Machine-learning estimates, not calculations

orthorhombic CaBr2(100) covered by tetragonal TiAlN2(001) [rock salt (100)]; estimated r2SCAN+rVV10 (remark: this method failed a lab check: work of separation); ideal work of separation 0.46 J/m2
tetragonal Cu2CdGeSe4(001) covered by hexagonal TaSi2(0001); estimated r2SCAN+rVV10 (remark: this method failed a lab check: work of separation); ideal work of separation 1.5 J/m2